ML-r²SCAN gives the (010) surface of SrMnO(BO3) (Pnma) (from the bulk band edges) an ionization potential of 4.58 eV.

ML-r²SCAN+rVV10 with HSE06 band edges gives the TiSe₂/1L MoSe₂ junction (remark: this method failed a lab check) a Schottky barrier Φ_n of 1.54 eV.